Estimates, from a fitted model

# ML-estimated forbidden gap [eV]; ML-estimated enthalpy of formation [eV per atom]; ML-estimated melting point [K]
Cs$_3$S$_{13}$SbW$_3$, 2.02, -0.78, 923
AsMgRb, 1.24, -0.79, 1296
Cu1.84Ni0.16O, 2.41, -0.64, 1452
CsLaS$_6$Sn$_2$, 2.15, -1.22, 1193
Fe1.98Cu0.02O3, 2.19, -1.70, 1748
Zn$_{0.84}$Be$_{0.016}$Mn$_{0.024}$Mg$_{0.12}$Se, 2.84, -0.92, 1541
Ba$_4$Se$_7$, 1.84, -1.68, 1283
Co$_{0.8}$Sr$_{0.2}$Ga$_2$O$_4$, 3.29, -2.11, 1842
As$_6$Ba$_4$O$_{19}$, 4.74, -2.15, 1305
Cl$_3$Ga$_4$IO$_4$, 4.05, -1.77, 1027
HgS$_4$Tm$_2$, 1.98, -1.73, 1666
AsKMgO$_4$ (Pnma, No. 62), 5.53, -2.27, 1353
ErKS$_3$Zn, 3.34, -1.76, 1484
BaHIO, 5.10, -2.05, 929
Ga$_3$KS$_5$ (Pbam, No. 55), 3.46, -1.10, 1138
In$_{0.69}$Ga$_{0.31}$As, 0.59, -0.31, 1183
CeFeNa$_9$Te$_7$, 1.53, -1.06, 1069
AsPrS$_4$, 2.38, -1.06, 1188
Mn$_4$Sb$_6$N$_{11.76}$As$_{0.24}$S (I$\bar{4}$3m, No. 217), 1.84, 0.03, 1177
Cl$_9$Ga$_2$Zn$_2$Zr, 3.60, -1.47, 542
Er$_{0.7}$Lu$_{0.3}$VO$_4$, 3.66, -3.16, 1987
LiV2Ni3BO10, 2.33, -2.07, 1450
Sr$_{1.94}$Ca$_{0.06}$NiMoO$_6$ (I4/m, No. 87), 2.09, -2.51, 2020
AgCdNdTe$_2$, 1.02, -0.88, 1247